Estimated by a model fitted to DFT

compound & method & remark & work of interfacial separation [J m⁻²] \\
\hline
Pm-3m LaMg(100) on F-43m InP(100) & ML-predicted r2SCAN+rVV10 & this method failed a lab check: work of separation & 2.86 \\
Ni2In3(01-11) (P-3m1)/V3S(110) (I-42m) stack & ML-predicted r2SCAN+rVV10 & - & 2.63 \\
Pd3Te2(110) (Cmcm)/BaH2(001) (Pnma) stack & ML-predicted r2SCAN+rVV10 & this method failed a lab check: work of separation & 1.55 \\
Ta2Si(101) (I4/mcm)/AlB2(0001) (P6/mmm) stack & ML-predicted r2SCAN+rVV10 & - & 4.01 \\
TaAs(001) (I4_1md)/ZrTe2(0001) (P-3m1) stack & ML-predicted r2SCAN+rVV10 & - & 0.3 \\
P6/mmm TaB2(10-11) on P-3m1 Ta2C(10-10) & ML-predicted r2SCAN+rVV10 & - & 4.8 \\
MoSi2(110) (I4/mmm)/LaNi2(111) (Fd-3m) stack & ML-predicted r2SCAN+rVV10 & - & 2.75 \\
VIr3(110) (Pm-3m)/LaPt2(111) (Fd-3m) stack & ML-predicted r2SCAN+rVV10 & - & 4.11 \\